Estimated by a model fitted to DFT

polar orthorhombic HfO2, Zr on Hf's site next to interstitial Na by estimated HSE06 (remark: shallow levels aren't counted) -> 0/-1 ionization level above the VBM 5.69 eV
wurtzite GaN, La substituting for Ga next to the Al_Ga substitutional defect by estimated HSE06 (remark: shallow levels aren't counted) -> thermodynamic charge transition level (+1/0) from the valence band 0.22 eV